Estimates for ideal, clean interfaces

When Pnnm PtGe2(010)/I4_1/amd Mo2N(001) is calculated with ML-r2SCAN+rVV10, the ideal work of separation (W_sep) is 2.51 J m⁻².
When Pm-3m LuMg(111) on P6/mmm AlB2(0001) is calculated with ML-r2SCAN+rVV10, the ideal work of separation (W_sep) is 3.81 J m⁻².
We ran ML-r2SCAN+rVV10 on Pm-3m TbMg(110)/P-62m TaN(10-11) and found that its ideal work of separation (W_sep) is 2.72 J m⁻².
When I-42d ZnCN2(110) on I-42d AgAlSe2(110) is calculated with ML-r2SCAN+rVV10, the ideal work of separation (W_sep) is 0.48 J m⁻².